Estimates, from a fitted model

For each compound: ML-estimated lattice constant c [Å]; ML-estimated atomic volume [Å³]
Yb₆ReS₁₂ (No. 148): 10.2 22
CsNb6Cl11 (P6322): 11.4 24
SrFe₁.₇Co₀.₃As₂ (No. 139): 12.7 19.1
BaGd₂PdS₅ (No. 127): 8.2 23
ScCuSi (No. 187): 4.38 15.7
K2Ti0.98V0.02F6 (P-3m1): 4.99 14.6
Ca₂Mg (No. 139): 11.9 36
ScTaSn (No. 190): 6.4 21
Sm0.6La0.4 (P63/mmc): 21.6 35
Nd2Co3O5 (P4/mnc): 8.3 12.4
AlCd₄Ni₂ (No. 136): 6.1 17.3
Sb₀.₉P₀.₁ (No. 166): 15.5 29
Hf₄NiTe₂ (No. 140): 7.8 22
KOF₆ (No. 148): 8.1 14.8
NaZn₂BCl₂O₃ (No. 155): 28.8 18.7
TlRhS₂ (No. 166): 19.6 19.8